formula, space group, functional, result
ScV3PSe5, I-42m, ML-PBEsol, intrinsic resistivity at 300 K 182 μΩ cm
CaGa2 (021), Cm, ML-r2SCAN, r²SCAN adsorption energy of F -2.52 eV